Estimates from a network trained on simulations

We ran ML-r²SCAN+rVV10 on GdI6Tl3 (space group P21/c) and found that its ΔHf is -1.1 eV per atom. We ran ML-r²SCANh on Ba3MgSb2Se9 (space group Pbca) and found that its ΔHf is -1.3 eV per atom.